Predictions of a model fitted to DFT for materials that may not exist.

At the ML-DFT (r2SCAN) level, Mg2Y on 3C-SiC(110) shows an interface energy of 1.34 J/m².

At the ML-DFT (r2SCAN) level, Mo2C on BP(001) shows an interface energy of 1.74 J/m².

At the ML-DFT (r2SCAN) level, HfB2 on InAs(100) shows an interface energy of 1.81 J/m².

At the ML-DFT (r2SCAN) level, ZrPt3 on 4H-SiC(000-1) shows an interface energy of 1.21 J/m².

At the ML-DFT (r2SCAN) level, ScCo on AlN(10-10) shows an interface energy of 1.67 J/m².

At the ML-DFT (r2SCAN) level, WB2 on InAs(100) shows an interface energy of 1.83 J/m².

According to ML-DFT (r2SCAN), Hf2Ga3 on ZnTe(001) has an interface energy of 0.82 J/m².

At the ML-DFT (r2SCAN) level, LaSe on AlP(001) shows an interface energy of 0.65 J/m².